# Surrogate-model predictions for real and hypothetical materials (not first-principles results)

When the Ag$_{0.5}$K$_{0.5}$TaO$_{3}$/BiAlO$_{3}$ heterojunction on CaTiO$_{3}$(001) is calculated with an ML model of a dielectric-dependent hybrid + spin-orbit coupling (remark: this method failed a lab check), the barrier height for electrons going from K$_{0.5}$Ag$_{0.5}$TaO$_{3}$ to BiAlO$_{3}$ is -0.2 eV.
When a substitutional W impurity at the Nb site (W$_\text{Nb}$) in yttrium niobate (I4$_{1}$/a, no. 88) is calculated with ML-DD-RSH-CAM (remark: further charges may be stable), the acceptor ionization energy (0/-1) is 5.9 eV.
When Ca$_{2}$FeC$_{3}$O$_{9}$ (Cc, no. 9) is calculated with ML-r2SCAN meta-GGA, the r2SCAN-calculated ε$_{inf}$ is 2.9.
We ran ML-HSE06 + spin-orbit coupling on the Ga$_{0.5625}$In$_{0.4375}$Sb/InAs heterojunction on GaSb(001) (remark: this method failed a lab check) and found that its barrier height for holes going from In$_{0.4375}$Ga$_{0.5625}$Sb to InAs is 0.7 eV.
When the (101) surface of Mg2GeO4 (Pnma) is calculated with ML-RPBE, the ΔE_H (RPBE) is 0.8 eV.
We ran ML-r2SCAN+rVV10 on the (0 0 1) surface of BiPSe (C2/m, no. 12) and found that its E$_{surf}$ is 0.2 J m-2.
When ScBiSe$_{3}$ (R3m, no. 160) is calculated with ML-HSE06 hybrid DFT, the high-frequency dielectric constant is 10.
When Sb$_{2}$S$_{2}$O (2L) is calculated with ML-r2SCAN+rVV10 (remark: this method failed a lab check), the work of separation is 0.35 J m-2.